Surrogate-model predictions

At the estimated DFT-r2SCAN level, diffusion of interstitial vanadium in gallium antimonide GaSb (1+ charge state) shows a migration barrier of 0.9 eV.

According to surrogate HSE06, the Sc_Si-H_i pair in 4H-SiC (remark: shallow levels aren't counted) has a E_C − ε(0/-2) of 0.52 eV.